Surrogate-model predictions

Ta2Si(112) [I4/mcm]/GaPO4(0001) [P3_121] interface
functional: ML-r2SCAN+rVV10
remark: this method failed a lab check: work of separation
work of separation: 3.3 J/m²